Output of a DFT surrogate for real and hypothetical materials

K3Ce2PrSi3Se12 in Pmma by ML-r²SCAN+rVV10 and HSE06 -> electronic contribution to the dielectric constant 4.87
AuIn2(111)/ML PtSe2 junction by ML-r²SCAN+rVV10 -> unrelaxed work of separation W_sep 0.58 J m⁻²
RbSm2Cu3Bi2S8 in P2_1 by ML-r2SCAN -> ε_elec from r2SCAN 8.5
AgIn2AsSe2 in Cc, (010) slab by ML-r²SCAN+rVV10 -> ionization potential 5.45 eV